Estimated by a model fitted to DFT

ML-predicted r2SCAN+rVV10 gives R-3c TeO3(01-12) on I-42d CuBS2(101) a work of separation of 1.8 J/m².
ML-predicted r2SCAN+rVV10 gives a MoS$_{2}$(0001) [P6$_{3}$/mmc]/CoF$_{2}$(101) [P4$_{2}$/mnm] junction a work of separation of 0.3 J/m².
ML-predicted r2SCAN+rVV10 gives Fm-3m Pt(110) on R32 Ni3S2(10-11) a work of separation of 3 J/m².
ML-predicted r2SCAN+rVV10 gives a Rh(111) [Fm-3m]/Pd$_{2}$B(110) [Pnnm] junction a work of separation of 3.4 J/m².
ML-predicted r2SCAN+rVV10 gives a MoTe$_{2}$(0001) [P6$_{3}$/mmc]/BaMg$_{2}$Sb$_{2}$(0001) [P-3m1] junction a work of separation of 0.4 J/m².
ML-predicted r2SCAN+rVV10 predicts that a HgPo(100) [Fm-3m]/Cu$_{15}$Si$_{4}$(100) [I-43d] junction has a work of separation of 1.6 J/m².
ML-predicted r2SCAN+rVV10 predicts that a W(110) [Im-3m]/MnPS$_{3}$(001) [C2/m] junction (remark: this method failed a lab check: work of separation) has a work of separation of 1.9 J/m².
ML-predicted r2SCAN+rVV10 gives a Ru$_{5}$Si$_{3}$(010) [Pbam]/TiTc(100) [Pm-3m] junction a work of separation of 5.1 J/m².
ML-predicted r2SCAN+rVV10 predicts that P63/mmc Ti(10-11) on P-4m2 AlInP2(100) [zincblende (110)] (remark: this method failed a lab check: work of separation) has a work of separation of 2.9 J/m².
ML-predicted r2SCAN+rVV10 gives La(111) on Li2CO3(001) (zabuyelite structure) (remark: this method failed a lab check: a work of adhesion's change between two substrates) a work of separation of 0.5 J/m².
ML-predicted r2SCAN+rVV10 gives Pm-3m KTaO3(110) on Fm-3m CaF2(110) a work of separation of 1.1 J/m².
ML-predicted r2SCAN+rVV10 predicts that a SrHg(110) [Pm-3m]/Re(0001) [P6$_{3}$/mmc] junction has a work of separation of 2.4 J/m².
ML-predicted r2SCAN+rVV10 predicts that an AuZn(110) [Pm-3m]/Ti$_{4}$O$_{5}$(100) [I4/m] junction has a work of separation of 2.1 J/m².
ML-predicted r2SCAN+rVV10 gives P-1 Bi4O7(010) on Cmc21 K2Se3(110) a work of separation of 0.7 J/m².
ML-predicted r2SCAN+rVV10 gives a HoS(100) [Fm-3m]/Lu$_{2}$Si$_{2}$O$_{7}$(110) [C2/m] junction (remark: this method failed a lab check: work of separation) a work of separation of 1.2 J/m².
ML-predicted r2SCAN+rVV10 gives a TiN(100) [Fm-3m]/MnPd(101) [P4/mmm] junction a work of separation of 1.8 J/m².